Surrogate-model predictions

1. monoclinic HfO2 (space group P21/c), Hf vacancy next to a single As atom replacing Hf: ML-predicted HSE06 binding energy with pair and constituents neutral 2.46 eV